# Output of a DFT surrogate (not simulated directly)

Task: estimate the ML-HSE06+SOC result for In0.3125Ga0.6875P/In0.125Al0.875P on GaP(001) (remark: this method failed a lab check).
Answer: hole barrier from the first layer into the second 0.57 eV

Task: estimate the ML-r²SCAN+rVV10 with HSE06 band edges result for a β-Ta2N(10-10) contact to cubic BP(110) (remark: this method failed a lab check).
Answer: electron barrier 1.27 eV